Task: estimate the ML-HSE06 result for Ti2Zn2AlBi (No. 122).
Answer: estimated E_g 0.06 eV

Task: estimate the ML-HSE06 result for KTl(SeH)2 (No. 14).
Answer: estimated E_g 2.29 eV

Q: What does ML-HSE06 give for LaCu3Al4O12 (No. 10)?
A: The estimated E_g is 2.25 eV.

Task: estimate the ML-HSE06 result for NiGaCrO4 (No. 91).
Answer: estimated E_g 4.40 eV

Q: What does ML-GW (G₀W₀@HSE06) give for Ni3Mn3O8 (No. 12)?
A: The estimated E_g is 1.85 eV.

Task: estimate the ML-HSE06 result for Ba(CO3)Cl (No. 62).
Answer: estimated E_g 3.67 eV

Q: What does ML-GW (G₀W₀@r2SCAN) give for Sc6WO12 (No. 148)?
A: The estimated E_g is 5.17 eV.

Task: estimate the ML-HSE06 result for CsVP2S7 (No. 5).
Answer: estimated E_g 2.48 eV

Q: What does ML-HSE06 give for SrGe6N8 (No. 44)?
A: The estimated E_g is 4.10 eV.

Task: estimate the ML-HSE06 result for YBO2Se (No. 194).
Answer: estimated E_g 3.31 eV

Q: What does ML-HSE06 give for NH4ScF4 (No. 62)?
A: The estimated E_g is 8.77 eV.

Task: estimate the ML-HSE06 result for ordered Rb0.75Li0.25Si (No. 62).
Answer: estimated E_g 2.08 eV